formula & symmetry & case & functional & defect formation energy [eV] \\
\hline
HfCuAg2 & P4/nmm & neutral vacancy on the Cu sublattice, at the Cu-rich extreme & ML-r2SCAN & 1.0 \\